Machine-learning estimates, not calculations

Vacancy-assisted diffusion of substitutional Ni on Si sites in 3C-SiC (+1 charge state) was studied in ML-predicted DFT-HSE06, where its migration barrier equals 4.62 eV.

Within surrogate DFT-r2SCAN, interstitial Mn (Mn_i) diffusion in AlN (+2 charge state) is found to have a migration barrier of 2.08 eV.

Within ML-predicted DFT-r2SCAN, interstitial Mo (Mo_i) diffusion in θ-Al2O3 (+4 charge state) is found to have a migration barrier of 1.71 eV.

Vacancy-assisted diffusion of substitutional K on Ni sites in fluorite-type NiSi2 was studied in surrogate DFT-r2SCAN, where its migration barrier equals 3.31 eV.

C migration by the vacancy mechanism in ZnTe [F-43m] (zinc-blende, on Te's site, paired with a vacancy of Te, charge +2) was studied in ML-estimated DFT-r2SCAN, where its migration barrier equals 1.58 eV.

Within estimated DFT-HSE06, B migration by the vacancy mechanism in Y2O3 [Ia-3] (bixbyite, on Y's site, paired with a vacancy of Y, charge -3) is found to have a migration barrier of 2.26 eV.

Interstitial Lu (Lu_i) diffusion in ordered ferroelectric Hf0.5Zr0.5O2 (+3 charge state) was studied in surrogate DFT-HSE06, where its migration barrier equals 2.37 eV.

Within estimated DFT-HSE06, interstitial In (In_i) diffusion in rutile GeO2 (+3 charge state) is found to have a migration barrier of 0.64 eV.

W migration by the interstitial mechanism in ZrO2 [P21/c] (monoclinic, charge +3) was studied in surrogate DFT-r2SCAN, where its migration barrier equals 2.64 eV.

Cl migration by the interstitial mechanism in C [Fd-3m] (diamond-cubic, charge 0) was studied in ML-estimated DFT-r2SCAN, where its migration barrier equals 1.89 eV.

Interstitial Br (Br_i) diffusion in AlAs (+3 charge state) was studied in ML-DFT-r2SCAN, where its migration barrier equals 1.78 eV.

Within ML-estimated DFT-r2SCAN, vacancy-assisted diffusion of substitutional Nb on Ga sites in GaAs (-2 charge state) is found to have a migration barrier of 2.04 eV.

Within ML-DFT-HSE06, Si migration by the interstitial mechanism in WS2 [P63/mmc] (bulk 2H, charge -2) is found to have a migration barrier of 1.17 eV.

Within ML-DFT-HSE06, vacancy-assisted diffusion of substitutional S on O sites in polar orthorhombic HfO2 (-2 charge state) is found to have a migration barrier of 3.34 eV.

Within surrogate DFT-r2SCAN, interstitial Ru (Ru_i) diffusion in GaP (+2 charge state) is found to have a migration barrier of 1.38 eV.

Interstitial W (W_i) diffusion in wurtzite BeO (+2 charge state) was studied in ML-estimated DFT-HSE06, where its migration barrier equals 2.14 eV.

Vacancy-assisted diffusion of substitutional Sr on Co sites in hcp Co was studied in ML-estimated DFT-r2SCAN, where its migration barrier equals 1.58 eV.

Interstitial vanadium diffusion in β-Ga2O3 (+2 charge state) was studied in surrogate DFT-HSE06, where its migration barrier equals 0.88 eV.

Within ML-predicted DFT-r2SCAN, interstitial Ni (Ni_i) diffusion in ordered zincblende Si0.5Ge0.5 (+2 charge state) is found to have a migration barrier of 0.56 eV.

Vacancy-assisted diffusion of substitutional W on N sites in WC-type TaN was studied in ML-estimated DFT-r2SCAN, where its migration barrier equals 4.93 eV.

Vacancy-assisted diffusion of substitutional La on Zn sites in zincblende ZnS (-1 charge state) was studied in estimated DFT-HSE06, where its migration barrier equals 1.77 eV.

Within surrogate DFT-r2SCAN, Ru migration by the interstitial mechanism in BN [F-43m] (zinc-blende, charge +2) is found to have a migration barrier of 3.2 eV.

Within surrogate DFT-HSE06, interstitial Sc (Sc_i) diffusion in rutile SnO2 (+1 charge state) is found to have a migration barrier of 1.21 eV.

Vacancy-assisted diffusion of substitutional C on O sites in hexagonal La2O3 (-2 charge state) was studied in surrogate DFT-r2SCAN, where its migration barrier equals 2.13 eV.